All values below are estimates from a machine-learned model of what the named method would give, not calculations or measurements. Some random noise has been added.

Applied to the In(101)/Ta-terminated TaB2(0001) junction incorporating S at an areal density of 5.4 nm^-2 (remark: this method has passed no lab check, and failed one on pairs that react), surrogate r2SCAN+rVV10 gives the separation energy per unit area (after relaxation, impurity kept on the side that minimizes the energy) as about 1.16 J m-2.
At the surrogate r²SCAN level, the work of adhesion (energy per area to part the interface into relaxed surfaces, leaving the impurity where the energy is lower) for Pb(001) on Sn-terminated Zr2SnC(0001) with 0.45 ML of H trapped beneath the film (remark: not checked against measurements) is 0.3 J m-2.
Within surrogate r²SCAN, the relaxed separation work for Bi(0001) on YB6(111) with an amount of F equivalent to 0.43 ML trapped beneath the film (remark: not checked against measurements) comes to 0.3 J m-2.
The surrogate r²SCAN number for the work of adhesion (energy per area to part the interface into relaxed surfaces, leaving the impurity where the energy is lower) of an interface holding H at 7.0 atoms per nm² between Sn(100) and LiF(001) (remark: not checked against measurements) is 0.1 J m-2.
In surrogate r2SCAN+rVV10, the work of adhesion (energy per area to part the interface into relaxed surfaces, leaving the impurity where the energy is lower) associated with Cd(0001) on TiO2-terminated BaTiO3(001) with H at an areal density of 10.5 nm^-2 between them (remark: this method failed a lab check: a work of adhesion's change between two substrates) is about 0.51 J m-2.
[surrogate r²SCAN] The relaxed adhesion energy (work per area to split the interface, minimized over which surface keeps the impurity) for Al(001) deposited over 6.6e14 atoms/cm² of B on HfSi2(111) (remark: not checked against measurements) is 1.88 J m-2.
Q: What is the surrogate r²SCAN relaxed adhesion energy (work per area to split the interface, minimized over which surface keeps the impurity) for an overlayer of Ag(111) on α-cristobalite-structured SiO2(001) with Si at an areal density of 10.4 nm^-2 at the buried interface (remark: not checked against measurements)? A: 1.2 J m-2.
For the interface between Ru(0001) and rutile-structured TiO2(110) containing 2.6e14 Al atoms per square centimetre (remark: this method failed a lab check: a work of adhesion's change between two substrates), the work of separation (relaxed separated slabs minus the joined interface, per unit area, with the impurity on its preferred side) expected from surrogate r2SCAN+rVV10 is about 1.9 J m-2.
For reference, the surrogate r2SCAN+rVV10 interfacial work of separation for Rh(001) on Sc2O3(110) with 13.2 atoms/nm² of H between them (remark: this method failed a lab check: a work of adhesion's change between two substrates) is 1.3 J m-2.
